Surrogate-model predictions

| Compound | Theory | Remark | Work of separation per unit area [J/m^2] |
|---|---|---|---|
| MoN(10$\bar{1}$0)/rhombohedral BaTiO$_3$(11$\bar{2}$0) stack | ML-estimated r2SCAN+rVV10 | this method failed a lab check: work of separation | 2.07 |
| CoAl(110)/trigonal Si$_3$N$_4$(10$\bar{1}$0) stack | ML-estimated r2SCAN+rVV10 | this method failed a lab check: work of separation | 2.57 |